Estimates for ideal, clean interfaces

Im-3m Nb(100) on Pm-3n Nb3Au(100)
functional: ML-r²SCAN+rVV10
work of separation: 4.4 J/m2

P6/mmm LaZn5 (10-10) grown on P6_3/mmc Hf (0001)
functional: ML-r²SCAN+rVV10
work of separation: 3.1 J/m2

Fd-3m LaMg2 (100) grown on F-43m AlSb (100)
functional: ML-r²SCAN+rVV10
remark: this method failed a lab check: work of separation
work of separation: 2.4 J/m2

I4/mmm Gd2BiO2(101) on Pm-3m ZrRu(111)
functional: ML-r²SCAN+rVV10
work of separation: 2.6 J/m2

R-3m Y2C (10-14) grown on R-3m AgScO2 (01-12)
functional: ML-r²SCAN+rVV10
remark: this method failed a lab check: work of separation
work of separation: 2 J/m2

P63/mmc Cr2AlC(10-10) on P63/mmc Ru(10-10)
functional: ML-r²SCAN+rVV10
work of separation: 3.7 J/m2

Pm-3m TiRe (110) grown on R-3m RbDyO2 (10-14)
functional: ML-r²SCAN+rVV10
remark: this method failed a lab check: work of separation
work of separation: 1.4 J/m2

La (001) deposited on Sr2TiO4 (001)
functional: ML-r²SCAN+rVV10
remark: this method failed a lab check: a work of adhesion's change between two substrates
work of separation: 1.2 J/m2

P6_3/mmc NbSe2 (0001) grown on Pnma Fe3C (110)
functional: ML-r²SCAN+rVV10
work of separation: 1.5 J/m2

Fm-3m Cu(110) on Pnma GeS(100)
functional: ML-r²SCAN+rVV10
remark: this method failed a lab check: work of separation
work of separation: 1.4 J/m2

Pm-3m YPd3(100) on P4mm BaTiO3(100)
functional: ML-r²SCAN+rVV10
remark: this method failed a lab check: work of separation
work of separation: 3 J/m2

Cmcm FeAl6(001) on Fm-3m Co2MnSn(111)
functional: ML-r²SCAN+rVV10
work of separation: 4.3 J/m2

Fm-3m SrTe (100) grown on I4/mmm Ca4Sb2O (001)
functional: ML-r²SCAN+rVV10
work of separation: 0.9 J/m2

Fd-3m ZrW2 (111) grown on Fm-3m Ir (100)
functional: ML-r²SCAN+rVV10
work of separation: 6.9 J/m2

P6_3/mmc Ti3Al (10-10) grown on I-42d CuGaTe2 (110)
functional: ML-r²SCAN+rVV10
remark: this method failed a lab check: work of separation
work of separation: 2.4 J/m2

Fm-3m Au (110) grown on Pa-3 MgSe2 (110)
functional: ML-r²SCAN+rVV10
remark: this method failed a lab check: work of separation
work of separation: 1.2 J/m2

Pm-3m CsCl(110) on P4/mmm K2PdCl4(001)
functional: ML-r²SCAN+rVV10
work of separation: 0.3 J/m2

Fm-3m Cu (100) grown on C2/m CuNbO3 (110)
functional: ML-r²SCAN+rVV10
remark: this method failed a lab check: work of separation
work of separation: 1.2 J/m2

TiAl(101) on TaSi2(0001) (C40 structure)
functional: ML-r²SCAN+rVV10
remark: this method has passed no lab check, and failed one on pairs that react
work of separation: 4.3 J/m2

I4_1md NbAs (101) grown on P6/mmm BaAg5 (0001)
functional: ML-r²SCAN+rVV10
work of separation: 1.8 J/m2

I4/m CsAgO (100) grown on Pmn2_1 AgCu2PS4 (110)
functional: ML-r²SCAN+rVV10
work of separation: 0.6 J/m2

I4/mmm NbPd3 (101) grown on P6_3/mmc Hf (0001)
functional: ML-r²SCAN+rVV10
work of separation: 4.4 J/m2

F-43m NiMnSb (110) grown on I4/mcm Mo5Si3 (110)
functional: ML-r²SCAN+rVV10
work of separation: 3.1 J/m2

P6_3/mmc Ru (10-11) grown on Pm-3m ErMg (110)
functional: ML-r²SCAN+rVV10
work of separation: 4.1 J/m2